Machine-learning estimates, not calculations

According to ML-predicted hybrid DFT (HSE06), the Cu-Cu pair (Cuᵢ–Cuᵢ) in baddeleyite-type hafnium oxide has a binding energy (isolated defects minus complex) for Cuᵢ¹⁻ + Cuᵢ¹⁺ -> (Cuᵢ-Cuᵢ)⁰ of 1.02 eV.

According to surrogate hybrid DFT (HSE06), the Li-C pair (Liᵢ–Cᵢ) in monoclinic gallium oxide has a binding energy (isolated defects minus complex) for Fermi energy at the conduction band edge of 0.44 eV.

According to estimated hybrid DFT (HSE06), a vanadium substitutional neighboring a C substitutional in diamond-cubic germanium has a binding energy (isolated defects minus complex) for Fermi energy at the conduction band edge of 0.47 eV.

At the ML-predicted hybrid DFT (HSE06) level, Mg on W's site next to interstitial H in 2H-WS2 (P63/mmc) shows a binding energy (isolated defects minus complex) for Mg_W²⁻ + Hᵢ¹⁺ -> (Mg_W-Hᵢ)¹⁻ of 1.68 eV.

According to surrogate hybrid DFT (HSE06), the Sc-F pair (Sc_Zr–F_O) in ordered Hf₀.₅Zr₀.₅O₂ (Pc) (alloy with ordered site occupancy) has a binding energy (isolated defects minus complex) for F_O¹⁺ + Sc_Zr⁰ -> (F_O-Sc_Zr)¹⁺ of 0.22 eV.

At the ML-predicted hybrid DFT (HSE06) level, the Mn-Ga pair (Mn_Al–Ga_Al) in cubic aluminum arsenide shows a binding energy (isolated defects minus complex) for neutral defects of 0.06 eV.

According to ML-estimated hybrid DFT (HSE06), the W-Sc pair (W_Al–Sc_Al) in 2H-aluminum nitride has a binding energy (isolated defects minus complex) for Sc_Al⁰ + W_Al²⁺ -> (Sc_Al-W_Al)²⁺ of 0.06 eV.

At the ML-predicted hybrid DFT (HSE06) level, the W-Cu pair (W_Ca–Cu_Ca) in α-calcium fluoride shows a binding energy (isolated defects minus complex) for Cu_Ca⁰ + W_Ca²⁺ -> (Cu_Ca-W_Ca)²⁺ of 0.38 eV.

At the ML-predicted hybrid DFT (HSE06) level, the Li-I pair (Liᵢ–I_O) in cuprite cuprous oxide shows a binding energy (isolated defects minus complex) for I_O¹⁻ + Liᵢ¹⁺ -> (I_O-Liᵢ)⁰ of 0.87 eV.

According to ML-hybrid DFT (HSE06), Ga on C's site next to Li on C's site in 3C-SiC (F-43m) has a binding energy (isolated defects minus complex) for Ga_C¹⁻ + Li_C¹⁻ -> (Ga_C-Li_C)²⁻ of 0.31 eV.

According to surrogate hybrid DFT (HSE06), the N-Fe pair (N_Si–Fe_Si) in silicon-I has a binding energy (isolated defects minus complex) for Fe_Si⁰ + N_Si¹⁻ -> (Fe_Si-N_Si)¹⁻ of 1.23 eV.

At the ML-hybrid DFT (HSE06) level, the Zn-Se pair (Zn_Al–Se_O) in alpha-alumina (R3̄c) shows a binding energy (isolated defects minus complex) for Fermi energy at mid-gap of 0.3 eV.